Surrogate-model predictions

Calculations on I4/mmm Bi$_2$O$_2$Te(112) on a Fdd2 Sr$_3$P$_4$(010) substrate with surrogate r2SCAN+rVV10 yield an interface separation energy of 1.05 J/m².
Calculations on Pm-3m TaIr$_3$(110) on a P4/nmm CuMnAs(001) substrate with surrogate r2SCAN+rVV10 yield an interface separation energy of 4.36 J/m².
Calculations on Pm-3n Mo$_3$Si(110) on an I4/mcm Fe$_2$B(101) substrate with surrogate r2SCAN+rVV10 yield an interface separation energy of 4.85 J/m².
With surrogate r2SCAN+rVV10, we obtain for CoAl(110)/WSi$_2$(101) (molybdenum disilicide type) (remark: this method has passed no lab check, and failed one on pairs that react) a work of interfacial separation per unit area of 4.18 J/m².
Calculations on Fm-3m KCl(110) on a C2/c GdNbO$_4$(110) substrate with surrogate r2SCAN+rVV10 yield an interface separation energy of 0.96 J/m².
Calculations on P4$_2$/mnm IrO$_2$(110) on a Cmmm Nb$_5$B$_6$(010) substrate with surrogate r2SCAN+rVV10 yield an interface separation energy of 5.1 J/m².
With surrogate r2SCAN+rVV10, we obtain for Fm-3m TiC(100) on a R-3m AgScO$_2$(01-12) substrate (remark: this method failed a lab check: work of separation) an interface separation energy of 0.85 J/m².
With surrogate r2SCAN+rVV10, we obtain for R32 Ni3Se2(11-20) on Fm-3m ZrO2(110) (remark: this method failed a lab check: work of separation) an interface separation energy of 1.77 J/m².
Calculations on P6/mmm VB2(10-12) on P63/m Nb3Se4(10-10) with surrogate r2SCAN+rVV10 yield an interface separation energy of 2.12 J/m².
With surrogate r2SCAN+rVV10, we obtain for P6$_3$/mmc Ru$_2$B$_3$(10-12) on an I4/m Nb$_4$N$_5$(100) substrate an interface separation energy of 2.98 J/m².
Calculations on P6$_2$22 NbGe$_2$(0001) on a Pm-3m SmRh(111) substrate with surrogate r2SCAN+rVV10 yield an interface separation energy of 3.41 J/m².
Calculations on Fm-3m Co$_2$FeGa(100) on a Pnma Nb$_2$C(011) substrate with surrogate r2SCAN+rVV10 yield an interface separation energy of 3.77 J/m².
Calculations on Pm-3m BaMoO3(100) on Fd-3m LiGa(100) with surrogate r2SCAN+rVV10 yield an interface separation energy of 1.69 J/m².
Calculations on Fm-3m Pd(111) on F-43m GaAs(111)A with surrogate r2SCAN+rVV10 (remark: this method failed a lab check: work of separation) yield an interface separation energy of 2.48 J/m².
Calculations on Pm-3m ThTe(110) on a Pnma BaH$_2$(100) substrate with surrogate r2SCAN+rVV10 (remark: this method failed a lab check: work of separation) yield an interface separation energy of 1.23 J/m².
With surrogate r2SCAN+rVV10, we obtain for P4$_2$/mnm TiO$_2$(101) on a P2$_1$2$_1$2$_1$ BaSiO$_3$(001) substrate an interface separation energy of 1.14 J/m².
With surrogate r2SCAN+rVV10, we obtain for I4/mmm VNi$_3$(101) on a F-43m ZnSe(111)A substrate (remark: this method failed a lab check: work of separation) an interface separation energy of 2.38 J/m².
With surrogate r2SCAN+rVV10, we obtain for P4$_2$/nmc Nb$_4$O$_5$(100) on a F-43m ZnSe(110) substrate (remark: this method failed a lab check: work of separation) an interface separation energy of 1.78 J/m².
Calculations on R-3m SrSn2As2(0001) on Pnma Sr2Sn(100) with surrogate r2SCAN+rVV10 (remark: this method failed a lab check: work of separation) yield an interface separation energy of 0.68 J/m².
With surrogate r2SCAN+rVV10, we obtain for P6/mmm LaCu$_2$(0001) on a Fd-3m HfW$_2$(100) substrate an interface separation energy of 3.97 J/m².
With surrogate r2SCAN+rVV10, we obtain for P-3m1 BaMg$_2$Sb$_2$(10-11) on a P-42$_1$m AgYTe$_2$(100) substrate an interface separation energy of 0.34 J/m².
Calculations on R-3m Ca$_2$Pt$_3$O$_8$(0001) on a R-3c GaF$_3$(01-12) substrate with surrogate r2SCAN+rVV10 yield an interface separation energy of 0.72 J/m².
Calculations on Fd-3m LaNi2(111) on Fd-3m LuRh2(111) with surrogate r2SCAN+rVV10 yield an interface separation energy of 3.8 J/m².
Calculations on Pm-3m ScRh$_3$(110) on an I-42m Cu$_2$CdSnS$_4$(001) substrate with surrogate r2SCAN+rVV10 (remark: this method failed a lab check: work of separation) yield an interface separation energy of 2.22 J/m².
With surrogate r2SCAN+rVV10, we obtain for Pm-3m BaMoO$_3$(110) on a P4/mmm CoPt(100) substrate an interface separation energy of 1.74 J/m².
With surrogate r2SCAN+rVV10, we obtain for Pb(001)/GaN(10−10) (wurtzite type) (remark: this method failed its lab check) a work of interfacial separation per unit area of 0.91 J/m².
Calculations on CsCl-type TmTl(110)/rhombohedral RbLaS₂(101̄4) with surrogate r2SCAN+rVV10 (remark: this method failed a lab check: work of separation) yield an interface separation energy of 0.85 J/m².
With surrogate r2SCAN+rVV10, we obtain for P2$_1$/c MoO$_2$(010) on a Fm-3m Pt(110) substrate an interface separation energy of 1.7 J/m².
Calculations on P6/mmm ScB$_2$(10-11) on a Fm-3m Al(110) substrate with surrogate r2SCAN+rVV10 yield an interface separation energy of 2.63 J/m².
Calculations on R-3c Ga2O3(01-12) on Pmc21 InGaN2(010) [wurtzite (10-10)] with surrogate r2SCAN+rVV10 yield an interface separation energy of 1.58 J/m².
With surrogate r2SCAN+rVV10, we obtain for P6/mmm TaB$_2$(0001) on an I4/mcm Ir$_3$Si(001) substrate an interface separation energy of 6.82 J/m².
With surrogate r2SCAN+rVV10, we obtain for Fd-3m SrPd$_2$(111) on a Pnnm FeP$_2$(001) substrate (remark: this method failed a lab check: work of separation) an interface separation energy of 2.44 J/m².